Predictions of a model fitted to DFT for materials that may not exist (not simulated directly):

crystal; method; remark; result
a-Ta0.8Si0.2N1.6 on a 1L WS2 substrate; ML-r2SCAN with hybrid band edges; "a learned potential made the glass; this method failed a lab check"; conduction-band offset ΔEc (Ta0.8Si0.2N1.6 minus WS2) 0.4 eV
a-La0.8Sc0.2O1.5 on an InGaAs2 substrate; ML-r2SCAN with hybrid band edges; "a learned potential made the glass; this method failed a lab check"; conduction-band offset ΔEc (La0.8Sc0.2O1.5 minus InGaAs2) 2.8 eV